These calculated values have been blurred a little, so none is exact.

Method: approximate r2SCAN with HSE06 band edges; property: hole barrier height; structure: the interface between Hf2Cu and InP(110) (remark: this method failed its lab check); value: about 1.0 eV.
For reference, the approximate r2SCAN with HSE06 band edges hole barrier height for TiAl2 on CdS(10-10) (remark: this method failed its lab check) is about 1.9 eV.
We report the approximate r2SCAN+rVV10 with HSE06 band edges hole barrier height for a VNi3(001) contact on Ba2OTe(001) (remark: this method failed a lab check: a barrier's change between two metals on one substrate) as about 2.4 eV.
Result for P63/mmc Nb4AlC3(0001) on R-3c RhF3(01-12) (remark: this method failed a lab check: a barrier's change between two metals on one substrate), approximate r2SCAN+rVV10 with HSE06 band edges level, hole barrier height: about 1.48 eV.
Q: What is the approximate r2SCAN+rVV10 with HSE06 band edges hole barrier height for a Rh(100) contact on Ca3V2O8(100) (remark: this method failed a lab check: a barrier's change between two metals on one substrate)? A: 3.7 eV.
In the case of the interface between CuAl and 6H-SiC(000-1) (remark: this method failed its lab check), the hole barrier height from approximate r2SCAN with HSE06 band edges is about 0.69 eV.
Evaluating the hole barrier height for a TiW(100) [bcc (100)] contact on Sr2ZnN2(001) (remark: this method failed a lab check: a barrier's change between two metals on one substrate) with approximate r2SCAN+rVV10 with HSE06 band edges gives 1.21 eV.
The approximate r2SCAN+rVV10 with HSE06 band edges value of the hole barrier height for a W2C(010) contact on trigonal SiO2(10-10) (remark: this method failed a lab check: a barrier's change between two metals on one substrate) is 5.14 eV.
Question: For the interface between ZrNi3 and GaN(000-1) (remark: this method failed its lab check), what is the hole barrier height in approximate r2SCAN with HSE06 band edges? Answer: 2.31 eV.
For a system consisting of the interface between RuGa and AlAs(001) (remark: this method failed its lab check), the approximate r2SCAN with HSE06 band edges hole barrier height is 0.7 eV.
Based on approximate r2SCAN+rVV10 with HSE06 band edges, the hole barrier height for a Ta(110) contact on CaGa4O7(100) (remark: this method failed a lab check: a barrier's change between two metals on one substrate) is estimated at about 3.6 eV.
Evaluating the hole barrier height for the interface between Ti5Sn3 and InGaP2(001) (remark: this method failed its lab check) with approximate r2SCAN with HSE06 band edges gives 0.6 eV.
